Approximate values: calculated results with some random noise added.

Turning to the Li_Zn–S_O pair in wurtzite ZnO (P63mc, No. 186), the approximate HSE metastable E_CBM - E(+/2+) amounts to about 2.9 eV.
System: the MgS1−xSex (x = 0.0625)/HgxZn1−xS (x = 0.625) heterojunction on GaAs(001); functional: approximate HSE06 + SOC; Ec(Hg0.625Zn0.375S) - Ec(MgS0.9375Se0.0625): about -1.96 eV.
The approximate r²SCAN functional places the unrelaxed interfacial separation energy per unit area for crystalline W3MoN4 on amorphous ZrO2 (remark: a learned potential made the glass) at about 2.25 J/m².
Checked the approximate r2SCAN+rVV10 with HSE06 band edges barrier height ΦBn for the Al2O3(100) (β-gallia type)/In(101) interface and got about 1.98 eV.
System: the PbI2/MoxW1−xTe2 (x = 0.5) vdW heterojunction; functional: approximate r2SCAN+rVV10 with HSE06 band edges; Ec(PbI2) - Ec(Mo0.5W0.5Te2): -0.92 eV.
Applied to Sc dissolved in Co (hcp) at 850 K, approximate r²SCAN gives the GB segregation energy at the energetically preferred site as -0.5 eV.
Estimated ΔE_seg per defect for the Ru (11-23) GB (model 2) with two vacancies (one at the open lattice site, one at the tight lattice site) (approximate r2SCAN (Ansatz, on a learned potential's structure, coarse mesh)): -1.48 eV.
The approximate HSE functional places the binding energy for neutral defects (positive = bound) for Ge on Zr's site next to Mg on Zr's site in monoclinic ZrO2 (P21/c) (remark: the host may rearrange around Ge_Zr–Mg_Zr(0)) at 0.9 eV.
For reference, the approximate r2SCAN+rVV10 with HSE06 band edges Ec(AlP) - Ec(Sr3Sn2O7) for cubic AlP(110)/orthorhombic Sr3Sn2O7(100) is 0.50 eV.
Within the approximate HSE approximation, the E_CBM - E(2-/0) for the Na_Mg–H_i pair in B1 MgO takes the value 1.6 eV.
For the E(impurity at interface) − E(impurity in bulk Si) of O_i at the Ge/Si(111) heterointerface (1.95×10¹⁴ per cm²), approximate HSE yields -0.01 eV.
Next is amorphous Al0.7Nb0.3O1.8/GaN (remark: a learned potential made the glass; this method failed a lab check: barrier for electrons), where approximate r2SCAN with hybrid band edges puts the electron barrier height at about 1.53 eV.
Estimated GB segregation energy at the energetically preferred site for Zr in the W matrix (T = 650 K) (approximate r²SCAN): -0.8 eV.
For the Al_Hf–Sn_Hf pair in m-HfO2, approximate r²SCAN gives the E(d = 4.54 Å) − E(nearest pair) for q = -1 (lowest found) as about 0.0 eV.
What does approximate HSE give for the binding energy for neutral defects (positive = bound) of the Al_Ga–P_N pair in wurtzite GaN? about -0.56 eV.
With approximate HSE, the E(2-/0) - E_VBM for the Ca_Al–Ge_Al pair in wurtzite AlN (P63mc, No. 186) is about 5.78 eV.
Estimated (0 1 0) in-plane migration barrier (upper bound) for N migration by the vacancy mechanism in HfO2 (Pca21, polar orthorhombic, on O's site, paired with a vacancy of O, charge +1) (approximate r²SCAN): about 1.26 eV.
The entry for interfacial O_i in Si0.5Ge0.5/Si(001) (1.69×10¹⁴ per cm²) (remark: the alloy is an ordered stand-in) records the approximate r²SCAN energy of the interstitial configuration in the interior of the Si0.5Ge0.5 layer, measured from the primary interface site as about -0.02 eV.
